film of a-Lu2S3 on gallium arsenide by ML-r2SCAN with hybrid band edges (remark: a learned potential made the glass; this method failed a lab check) → conduction-edge offset (Lu2S3 minus GaAs) 1.23 eV